ML-r2SCAN on a learned potential's paths gives O vacancy diffusion in Pb₂SiO₆ (space group C2/c) (ion charge: -2, path: the easiest) a migration energy ΔEm of 0.60 eV. ML-r2SCAN on a learned potential's paths gives La hopping between interstitial positions in La₁₀Co₂Os₄Pd₅Au₃ (space group R3m) (path: the easiest) a migration energy ΔEm of 0.88 eV. ML-r2SCAN on a learned potential's paths predicts that S hopping between interstitial positions in Ga₂S₃ (space group R3̄c) (path: the easiest) has a migration energy ΔEm of 0.41 eV. ML-HSE06 on a learned potential's paths gives O hopping between interstitial positions in Li₅Sb₂AuO₇ (space group C2/m) (ion charge: 2, path: the easiest) a migration energy ΔEm of 0.86 eV. ML-r2SCAN on a learned potential's paths predicts that Rh migration by the interstitial mechanism in LaRh2Zn2B (space group P4/mmm) (path: the easiest) has a migration energy ΔEm of 0.94 eV. ML-HSE06 on a learned potential's paths gives Se vacancy diffusion in Ta₂V₂SbSe (space group Pmmm) (ion charge: -2, path: the easiest) a migration energy ΔEm of 2.04 eV. ML-r2SCAN on a learned potential's paths gives Mg hopping between interstitial positions in MgSnP₂ (space group I4̄2d) (ion charge: 2, path: the easiest) a migration energy ΔEm of 0.80 eV. ML-HSE06 on a learned potential's paths predicts that Ra migration by the vacancy mechanism in RaMo(AsO4)2 (space group P-1) (charge: 2, path: the easiest) has a migration energy ΔEm of 1.61 eV.